Machine-learning estimates.

When tetragonal CaCl2F8 (I422, #97) is calculated with ML-HSE06, the estimated band-gap energy is 5.33 eV. We ran ML-r2SCAN+rVV10 on monoclinic Mg2Pb2As3P (C2, #5) (temperature: 300) and found that its isotopically pure average lattice thermal conductivity at 300 K (r2SCAN, BTE) is 6.4 W/m-K. When tetragonal YRuRhSi2 (I-4m2, #119) is calculated with ML-r²SCAN, the unscreened plasma frequency is 4.92 eV. We ran ML-r²SCAN on orthorhombic ScCr3Fe9 (Imm2, #44) and found that its estimated band-gap energy is 0.00 eV. When the GaSb0.5As0.5/Al0.125In0.875As interface, (001) orientation, at the in-plane lattice constant of In0.25Al0.75As is calculated with ML-HSE06 + SOC (remark: this method failed a lab check), the ΔE_c (In0.875Al0.125As relative to GaAs0.5Sb0.5) is -0.55 eV. When monoclinic Ag5AuF4 (Cm, #8) is calculated with ML-r2SCAN+rVV10 (remark: without LO-TO splitting), the maximum zone-center phonon frequency (no LO-TO splitting) is 355 1/cm. When the PbTi0.75Hf0.25O3/SrZrO3 interface, (001) orientation, at the in-plane lattice constant of K0.5Na0.5TaO3 is calculated with an ML model of a dielectric-dependent hybrid + SOC (remark: this method failed a lab check), the ΔE_v (PbHf0.25Ti0.75O3 relative to SrZrO3) is 1.45 eV. We ran ML-r²SCAN on trigonal Ca8Ce2Pb2N5 (P-3m1, #164) and found that its estimated band-gap energy is 0.00 eV. We ran ML-r2SCAN with HSE06 band edges on W2B on GaAs (001) (remark: this method failed a lab check) and found that its barrier height Φ_Bn is 0.62 eV. When amorphous Si0.9Sm0.1O1.19N0.51 on Si is calculated with ML-r2SCAN with hybrid band edges (remark: a learned potential made the glass; this method failed a lab check; 4f levels left out), the ΔE_c (Si0.9Sm0.1O1.19N0.51 relative to Si) is 2.33 eV. We ran ML-r²SCAN on a monoclinic Ag3CoF6(001) slab (P21/c, #14) (from the bulk band edges) and found that its valence band maximum below the vacuum level is 6.58 eV. We ran ML-r2SCAN+rVV10 on monoclinic Sr2Os3Cl10F22 (P21/m, #11) and found that its shear modulus is 8.8 GPa. We ran an ML model of a learned potential on Al0.64Y0.23La0.13O1.5 glass and found that its mass density ρ_m is 4.05 g/cm3. When PdSn on AlN(000-1) is calculated with ML-r²SCAN, the specific interfacial energy is 2.18 J/m^2. When the Fm-3m RbF (100)/Cmcm BaPdS2 (010) interface is calculated with ML-r2SCAN+rVV10 with HSE06 band edges, the ΔE_v (RbF relative to BaPdS2) is -4.36 eV. When S vacancy in RbCr3S3 (P63/m) is calculated with ML-DD-RSH-CAM (remark: further charges may be stable), the acceptor level (0/-) above E_v is 2.29 eV. When an orthorhombic Ca7Ga4Cu3Pt6(001) slab (Cmmm, #65) is calculated with ML-r²SCAN, the WF is 3.18 eV. When Cd3As2O6 (C2/m) is calculated with ML-r²SCAN, the hole effective mass m_p* is 1.71 m₀. We ran ML-r2SCAN+U on tetragonal MnSn2F6 (P4/mmm, #123) and found that its heat of formation is -2.52 eV atom⁻¹. We ran ML-r2SCAN+rVV10 on NbFeSe3 in bilayer form (remark: this method failed a lab check) and found that its separation energy per unit area is 0.325 J/m^2. When the (001) surface of Be5OS4 (I-4m2) (from the bulk band edges) is calculated with ML-HSE06, the valence band maximum below the vacuum level is 6.61 eV. We ran ML-r²SCAN on a dilute solid solution of strontium in hexagonal Ru (P63/mmc, #194) and found that its ΔH_sol (elemental solute reference) is 4.82 eV. When a Mg substitutional on Al in monoclinic La4Al2O9 (P21/c, #14) is calculated with ML-HSE06 (remark: further charges may be stable), the acceptor level (0/-) above E_v is 0.81 eV. When tetragonal RbGdHfO4 (P-421m, #113) is calculated with ML-r2SCAN, quasi-harmonic to first order, the mean linear thermal expansion coefficient at 300 K from r2SCAN is 9.4 ppm/K. We ran ML-r2SCAN with HSE06 band edges on BeAu on diamond (111) (remark: this method failed a lab check) and found that its barrier height Φ_Bn is 4.44 eV. When a Nb substitutional on Zr in cubic Nd2Zr2O7 (Fd-3m, #227) (defect formation energy minimized over growth conditions) is calculated with ML-r2SCAN with HSE06 band edges (remark: further charges may be stable), the defect formation energy at mid-gap is -0.39 eV. When trigonal MgZr4Sc12Zn12Ag3 (P-31m, #162) is calculated with ML-r²SCAN, the estimated band-gap energy is 0.00 eV. We ran ML-r2SCAN+rVV10 on rhombohedral CeIrO3 (R-3, #148) (absolute temperature 300 K) and found that its lattice thermal conductivity without isotope scattering is 7.6 W/m-K. We ran ML-r2SCAN+rVV10 on LaIr (Cmc21) and found that its estimated band-gap energy is 0.00 eV. We ran ML-r2SCAN with HSE06's shift on amorphous Hf53Ba39Ti8 oxide (remark: a learned potential made the glass; this method failed a lab check) and found that its estimated optical band gap E_g from the Tauc plot is 4.89 eV. We ran ML-r2SCAN with hybrid band edges on amorphous Ti0.7Hf0.3O1.71N0.19 on InP (remark: a learned potential made the glass; this method failed a lab check) and found that its ΔE_c (Ti0.7Hf0.3O1.71N0.19 relative to InP) is 1.28 eV. When rhombohedral Ga2CS (R-3m, #166) is calculated with ML-r²SCAN, the high-frequency dielectric constant ε_∞ (r2SCAN) is 6.71.